{"compound": "amorphous La46P36Zr18 oxide", "method": "ML-r2SCAN+rVV10", "remark": "a learned potential made the glass", "density (d) [g/cm³]": 4.96}
{"compound": "68.2Al2O3–13.6Lu2O3–18.2SiO2 glass (mol%)", "method": "ML-r2SCAN+rVV10", "remark": "a learned potential made the glass", "density (d) [g/cm³]": 4.15}
{"compound": "Ti42Sb19Se29Te10 glass", "method": "ML-r2SCAN+rVV10", "remark": "a learned potential made the glass", "density (d) [g/cm³]": 5.25}
{"compound": "amorphous Bi65Nb35 oxynitride with 20% N", "method": "ML-r2SCAN+rVV10", "remark": "a learned potential made the glass", "density (d) [g/cm³]": 7.17}
{"compound": "glassy Ti32Zr44B24", "method": "ML-r²SCAN", "remark": "a learned potential made the glass", "density (d) [g/cm³]": 5.61}
{"compound": "Sb36Te40Se24 glass", "method": "ML-r2SCAN+rVV10", "remark": "a learned potential made the glass", "density (d) [g/cm³]": 5.64}
{"compound": "amorphous Fe57B28Co15", "method": "ML-r²SCAN", "remark": "a learned potential made the glass", "density (d) [g/cm³]": 7.38}
{"compound": "amorphous Ge27As9Se36S28", "method": "ML-r2SCAN+rVV10", "remark": "a learned potential made the glass", "density (d) [g/cm³]": 3.63}
{"compound": "58SiO2–20.7MgO–17.6HfO2–3.6B2O3 glass (mol%)", "method": "ML-r2SCAN+rVV10", "remark": "a learned potential made the glass", "density (d) [g/cm³]": 3.68}
{"compound": "amorphous B73Hf27 oxide", "method": "ML-r2SCAN+rVV10", "remark": "a learned potential made the glass", "density (d) [g/cm³]": 4.24}
{"compound": "76.5ZrO2–13.6Nb2O5–9.9Ta2O5 glass (mol%)", "method": "ML-r2SCAN+rVV10", "remark": "a learned potential made the glass", "density (d) [g/cm³]": 5.75}
{"compound": "59TiO2–29GeO2–12SiO2 glass (mol%)", "method": "ML-r2SCAN+rVV10", "remark": "a learned potential made the glass", "density (d) [g/cm³]": 3.66}
{"compound": "amorphous Ta60Si40 oxynitride with 26% N", "method": "ML-r2SCAN+rVV10", "remark": "a learned potential made the glass", "density (d) [g/cm³]": 6.22}
{"compound": "95.8SiO2–4.2In2O3 glass (mol%)", "method": "ML-r2SCAN+rVV10", "remark": "a learned potential made the glass", "density (d) [g/cm³]": 2.51}
{"compound": "89.2TeO2–8.2WO3–2.6Nb2O5 glass (mol%)", "method": "ML-r2SCAN+rVV10", "remark": "a learned potential made the glass", "density (d) [g/cm³]": 5.68}
{"compound": "amorphous Ge55Ti40Hf5 oxide", "method": "ML-r2SCAN+rVV10", "remark": "a learned potential made the glass", "density (d) [g/cm³]": 4.09}
{"compound": "amorphous Sb13In9Ge8Se70", "method": "ML-r2SCAN+rVV10", "remark": "a learned potential made the glass", "density (d) [g/cm³]": 4.85}
{"compound": "Zr0.62Hf0.38O1.854N0.098 glass", "method": "ML-r2SCAN+rVV10", "remark": "a learned potential made the glass", "density (d) [g/cm³]": 7.07}
{"compound": "amorphous Hf45Zn44Ga11 oxide", "method": "ML-r2SCAN+rVV10", "remark": "a learned potential made the glass", "density (d) [g/cm³]": 7.63}
{"compound": "Si0.85Ti0.15O1.333N0.444 glass", "method": "ML-r2SCAN+rVV10", "remark": "a learned potential made the glass", "density (d) [g/cm³]": 2.65}
{"compound": "Ga22S40Te38 glass", "method": "ML-r2SCAN+rVV10", "remark": "a learned potential made the glass", "density (d) [g/cm³]": 4.43}
{"compound": "38.6HfO2–17Ga2O3–29.2SnO2–15.2SiO2 glass (mol%)", "method": "ML-r2SCAN+rVV10", "remark": "a learned potential made the glass", "density (d) [g/cm³]": 6.62}
{"compound": "Sb25As4Te71 glass", "method": "ML-r2SCAN+rVV10", "remark": "a learned potential made the glass", "density (d) [g/cm³]": 5.85}
{"compound": "Zr0.45Hf0.39Al0.16O1.752N0.112 glass", "method": "ML-r2SCAN+rVV10", "remark": "a learned potential made the glass", "density (d) [g/cm³]": 6.90}
{"compound": "Al64Te18Se18 glass", "method": "ML-r2SCAN+rVV10", "remark": "a learned potential made the glass", "density (d) [g/cm³]": 3.69}
{"compound": "Bi34Se59S7 glass", "method": "ML-r2SCAN+rVV10", "remark": "a learned potential made the glass", "density (d) [g/cm³]": 6.00}
{"compound": "Ge57Sb3Te40 glass", "method": "ML-r2SCAN+rVV10", "remark": "a learned potential made the glass", "density (d) [g/cm³]": 5.49}
{"compound": "amorphous Si69Ni31 oxynitride with 44% N", "method": "ML-r2SCAN+rVV10", "remark": "a learned potential made the glass", "density (d) [g/cm³]": 3.24}
{"compound": "Ge28Se67Te5 glass", "method": "ML-r2SCAN+rVV10", "remark": "a learned potential made the glass", "density (d) [g/cm³]": 4.20}
{"compound": "Si48S16Te18Se18 glass", "method": "ML-r2SCAN+rVV10", "remark": "a learned potential made the glass", "density (d) [g/cm³]": 3.19}
{"compound": "53HfO2–43TiO2–4SiO2 glass (mol%)", "method": "ML-r2SCAN+rVV10", "remark": "a learned potential made the glass", "density (d) [g/cm³]": 6.92}
{"compound": "Sb39Ge12S35Se14 glass", "method": "ML-r2SCAN+rVV10", "remark": "a learned potential made the glass", "density (d) [g/cm³]": 4.53}